MnZnIn₂Mo₂F₁₂ (No. 62) by ML-r²SCAN+U (remark: without LO-TO splitting) -> top zone-centre optical mode 544 cm^-1